Machine-learning estimates, not calculations

{"compound": "cubic indium sesquioxide", "system": "defect pair of a Cd substitutional on In and the In vacancy", "method": "surrogate HSE06", "complex binding energy (positive if bound) for EF at the CBM [eV]": -1.05}
{"compound": "wurtzite AlN", "space_group": "P63mc", "system": "Mg on Al's site next to interstitial Cr", "method": "surrogate HSE06", "complex binding energy (positive if bound) for (Mg_Al–Cr_i)^{••} from Mg_Al^{×} + Cr_i^{••} [eV]": 1.73}
{"compound": "C-type yttrium(III) oxide", "system": "defect pair of a S substitutional on O and a Co interstitial", "method": "ML-HSE06", "complex binding energy (positive if bound) for neutral pair from neutral constituents [eV]": 0.33}
{"compound": "monoclinic HfO2", "space_group": "P21/c", "system": "interstitial Co next to interstitial Fe", "method": "estimated HSE06", "complex binding energy (positive if bound) for (Co_i–Fe_i)^{×} from Co_i^{×} + Fe_i^{×} [eV]": 0.43}
{"compound": "tetragonal rutile stannic oxide", "system": "defect pair of a Li substitutional on Sn and a Sr substitutional on Sn", "method": "ML-predicted HSE06", "complex binding energy (positive if bound) for (Li_Sn–Sr_Sn)′′ from Li_Sn′ + Sr_Sn′ [eV]": 1.53}
{"compound": "zincblende gallium(III) arsenide", "system": "defect pair of an I substitutional on As and an O substitutional on As", "method": "ML-predicted HSE06", "complex binding energy (positive if bound) for neutral pair from neutral constituents [eV]": 1.48}
{"compound": "4H-SiC", "space_group": "P63mc", "system": "In on Si's site next to P on Si's site", "method": "ML-estimated HSE06", "complex binding energy (positive if bound) for EF at the CBM [eV]": 0.51}
{"compound": "InGaZnO4", "space_group": "P2/m", "system": "interstitial F next to interstitial Fe, an ordered alloy", "method": "ML-estimated HSE06", "complex binding energy (positive if bound) for (F_i–Fe_i)^{••} from F_i^{×} + Fe_i^{••} [eV]": 1.31}
{"compound": "wurtzite gallium(III) nitride", "system": "defect pair of a S substitutional on N and an Y substitutional on Ga", "method": "ML-predicted HSE06", "complex binding energy (positive if bound) for (S_N–Y_Ga)^{•} from S_N^{•} + Y_Ga^{×} [eV]": -0.15}
{"compound": "rocksalt magnesia", "system": "defect pair of a Ga substitutional on Mg and a Co interstitial", "method": "estimated HSE06", "complex binding energy (positive if bound) for (Ga_Mg–Co_i)^{•} from Ga_Mg^{•} + Co_i^{×} [eV]": 0.38}
{"compound": "monoclinic zirconium oxide", "system": "defect pair of a Zn substitutional on Zr and a Li interstitial", "method": "ML-estimated HSE06", "complex binding energy (positive if bound) for (Zn_Zr–Li_i)′ from Zn_Zr′′ + Li_i^{•} [eV]": 1.23}
{"compound": "sinoite (disilicon dinitride oxide)", "system": "defect pair of a Cu substitutional on Si and a S substitutional on O", "method": "ML-estimated HSE06", "complex binding energy (positive if bound) for neutral pair from neutral constituents [eV]": 2.86}